About these data: all values are estimated by a machine-learned model of the named method and are neither calculated nor measured. Some random noise has been added.

Evaluating the relaxed work of adhesion for tin (100) bonded to Ti-terminated 211 MAX-type Ti2GaC (0001) with N at an areal density of 8.2 nm^-2 in between (remark: this method has passed no lab check, and failed one on pairs that react) with ML-r2SCAN+rVV10 gives about 1.3 J/m2.
If ML-HSE06 hybrid DFT is used for the Li_i defect bound to a cluster of two Se substituted next to a vacancy in diamond cubic elemental silicon (#227), the resulting capture energy (drop in energy on adding one neutral interstitial to the neutral cluster) is 1.37 eV.
Question: For As on a host lattice site at the plane of contact between a-HfO1.22N0.52 and SiGe (001) (remark: an idealized interface; a learned potential made the glass), what is the segregation energy in ML-r2SCAN meta-GGA? Answer: about -0.18 eV.
Next is B on Ge's site next to C on Si's site in zinc-blende SiGe (F-43m, an ordered alloy), where ML-HSE06 hybrid DFT puts the binding energy (positive if they attract) (between neutral defects) at -0.8 eV.
At the ML-HSE06 hybrid DFT level, the pair binding energy (energy released on pairing) for neutral defects for Mn on Si's site next to Zr on Si's site in diamond cubic Si (Fd-3m) is 2.0 eV.
Next is a substitutional Sn atom at the niobium-germanium/germanium (110) interface (remark: an idealized interface), where ML-r2SCAN meta-GGA puts the segregation energy (best interface site versus semiconductor bulk, negative values favour pile-up) at 0.45 eV.
Applied to Te on S's site next to interstitial Ti in zinc-blende ZnS (F-43m), ML-HSE06 hybrid DFT gives the binding energy E_b for neutral pair from neutral constituents (positive if bound) as 0.3 eV.
Applied to the H_i defect at the interface of SiGe (001) with an overlayer of hafnium (remark: an idealized interface), ML-r2SCAN meta-GGA gives the bulk-to-interface segregation energy as about -1.9 eV.
